Surrogate-model predictions

[estimated r2SCAN] Al2O3 (R-3c), migration of interstitial Ta, corundum, charge +3: migration barrier = 3.5 eV
[surrogate HSE06] ZB GaAs, nearest-neighbour configuration of the Li_i defect and substitutional Ca on the Ga site: fixed-charge binding energy for Ca_Ga(-1) + Li_i(+1) → Ca_Ga–Li_i(0) = 0.43 eV
[ML-HSE06] zinc-blende SiGe, Pd_Ge-Co_i complex, an ordered alloy (remark: shallow levels aren't counted): +1/0 level relative to the VBM = 0.3 eV
[ML-predicted HSE06] wurtzite GaN, nearest-neighbour configuration of the K interstitial and the F_i defect: stabilization energy of the pair in F_i(+1) + K_i(+1) → F_i–K_i(+2) = -0.03 eV
[surrogate HSE06] quartz-type GeO2, 1NN complex of substitutional C on the Ge site with Mg substituting for Ge: binding energy of the neutral pair = 1.24 eV
[surrogate r2SCAN] BeO (P63mc), W in interstitial configuration, q = +3, wurtzite: kinetic barrier to long-range diffusion = 2.51 eV
[ML-estimated HSE06] cubic BN, C_B-Ga_B pair: binding energy of the complex formed via C_B(-1) + Ga_B(0) → C_B–Ga_B(-1) = 0.69 eV
[ML-predicted r2SCAN] bcc Mo, Be_Mo with a neighbouring V_Mo: diffusion barrier = 1.31 eV